Estimated by a model fitted to DFT

TiN(001)/Nb-terminated NbB2(0001) interface
functional: ML-r2SCAN+rVV10
remark: this method has passed no lab check, and failed one on pairs that react
work of separation: 3 J m-2

R-3m Bi2Te3(0001) deposited on Fm-3m HgF2(111)
functional: ML-r2SCAN+rVV10
work of separation: 0.44 J m-2

P-3m1 Co2AlSi2(11-20) deposited on Fm-3m LaSb(100)
functional: ML-r2SCAN+rVV10
work of separation: 1.86 J m-2

Pm-3m VTc(100) deposited on Pm-3m TmTl(100)
functional: ML-r2SCAN+rVV10
work of separation: 3.41 J m-2

R-3m NaInS2(10-14) deposited on I41/amd TiO2(112)
functional: ML-r2SCAN+rVV10
work of separation: 0.73 J m-2

I4/mmm TiAl3(112) on Cmcm Ca3VN3(100)
functional: ML-r2SCAN+rVV10
remark: this method failed a lab check: work of separation
work of separation: 1.21 J m-2

P-3m1 ZrTe2(0001) on R-3 Mo3Te4(01-12)
functional: ML-r2SCAN+rVV10
work of separation: 0.21 J m-2

Ta(110)/InTaO4(010) interface
functional: ML-r2SCAN+rVV10
remark: this method failed a lab check: a work of adhesion's change between two substrates
work of separation: 3 J m-2

P63/mmc ZrNi3(0001) deposited on Im-3m Na(110)
functional: ML-r2SCAN+rVV10
work of separation: 1.46 J m-2

P-43m Cu3VSe4(100) deposited on F-43m ZnS(110)
functional: ML-r2SCAN+rVV10
work of separation: 0.57 J m-2

I-42d CuAlS2(101) on P-4m2 AlInAs2(112) [zincblende (110)]
functional: ML-r2SCAN+rVV10
work of separation: 0.8 J m-2

P63/mmc InGaO3(0001) deposited on P21/c Ag2SiS3(10-1)
functional: ML-r2SCAN+rVV10
work of separation: 0.61 J m-2

Im-3m Mo(110) deposited on Pna21 ZnSiN2(120)
functional: ML-r2SCAN+rVV10
remark: this method failed a lab check: work of separation
work of separation: 3.32 J m-2

Pm-3m NiAl(110) deposited on P4/nmm LaOF(101)
functional: ML-r2SCAN+rVV10
remark: this method failed a lab check: work of separation
work of separation: 0.99 J m-2

R-3m Bi2Te2S(0001) deposited on I41/amd CaCrO4(100)
functional: ML-r2SCAN+rVV10
work of separation: 0.29 J m-2

Zn(0001)/α-cristobalite-structured SiO2(101) interface
functional: ML-r2SCAN+rVV10
remark: this method failed a lab check: a work of adhesion's change between two substrates
work of separation: 0.24 J m-2

P42/mnm RuO2(100) on Fm-3m MgO(100)
functional: ML-r2SCAN+rVV10
remark: this method failed a lab check: work of separation
work of separation: 0.9 J m-2

Imm2 Cu2GeTe3(010) deposited on I-42m Cu2CdGeTe4(110)
functional: ML-r2SCAN+rVV10
remark: this method failed a lab check: work of separation
work of separation: 0.64 J m-2

I4/mcm Fe2B(101) deposited on P63/mmc Ta2AlC(0001)
functional: ML-r2SCAN+rVV10
work of separation: 5.15 J m-2

C2/m Pt3Si(110) on P63/mmc Dy(0001)
functional: ML-r2SCAN+rVV10
work of separation: 4.31 J m-2

P6/mmm YSi2(10-10) deposited on Fm-3m ThO2(110)
functional: ML-r2SCAN+rVV10
remark: this method failed a lab check: work of separation
work of separation: 0.71 J m-2

I4mm BaSrTi2O6(110) [perovskite (100)] deposited on Pa-3 FeS2(100)
functional: ML-r2SCAN+rVV10
work of separation: 0.8 J m-2

P21/c Co2Al9(001) deposited on P4/mmm BaNb4O6(001)
functional: ML-r2SCAN+rVV10
work of separation: 2.39 J m-2

R-3m Y2C(0001) on Fm-3m SnF3(100)
functional: ML-r2SCAN+rVV10
remark: this method failed a lab check: work of separation
work of separation: 4.34 J m-2